Calculated results with some random noise added

crystal, symmetry, case, method, remark, result
beta-silicon nitride, -, carbon-carbon pair (C_Si–C_Si), approximate HSE, -, E_b (positive if bound) for neutral defects -0.38 eV
hafnium oxide (HfO₂), #14, "hydrogen interstitial migration, monoclinic, q = +1", approximate r²SCAN, -, migration barrier in the (1 0 0) plane 0.9 eV
4H-silicon carbide, -, hydrogen-gallium pair (Hᵢ–Ga_Si), approximate HSE, -, "E_b (positive if bound) for n-type limit, E_F = E_c -0.36 eV"
gallium arsenide (GaAs), -, "tin interstitial migration, q = +2", approximate r²SCAN, -, migration barrier in all three dimensions 1.16 eV
α-quartz SiO2, P3221, Al on Si's site next to Zr on Si's site, approximate HSE, the host may rearrange around Al_Si–Zr_Si(+1), (0/+) level relative to the valence band maximum -0.07 eV
c-boron arsenide, -, hydrogen-vacancy pair (Hᵢ–Vac_B), approximate HSE, -, E_b (positive if bound) for Vac_B⁰ + Hᵢ⁰ ⇌ (Vac_B-Hᵢ)⁰ 2.88 eV
carbon (C), #227, carbon-magnesium pair (Cᵢ–Mg_C), approximate HSE, -, E_b (positive if bound) for Mg_C²⁻ + Cᵢ⁰ ⇌ (Mg_C-Cᵢ)²⁻ 3.07 eV
yttrium oxide (Y₂O₃), #206, "germanium interstitial migration, bixbyite, q = 0", approximate r²SCAN, -, migration barrier in all three dimensions 0.66 eV
molybdenite (molybdenum disulfide), #194, tungsten-carbon pair (W_Mo–C_S), approximate HSE, -, acceptor ionization energy (-/0) 0.56 eV
diamond cubic Si, Fd-3m, Au on Si's site next to interstitial O, approximate HSE, -, E_b (positive if bound) for Au_Si⁰ + Oᵢ⁰ ⇌ (Au_Si-Oᵢ)⁰ 0.39 eV
silver (Ag), -, vacancy-mediated nickel diffusion on the silver sublattice, approximate r²SCAN, -, migration barrier in all three dimensions 0.49 eV
calcium fluoride (CaF₂), #225, fluorine-fluorine pair (Fᵢ–Fᵢ), approximate HSE, -, E_b (positive if bound) for Fᵢ⁰ + Fᵢ⁰ ⇌ (Fᵢ-Fᵢ)⁰ 0.35 eV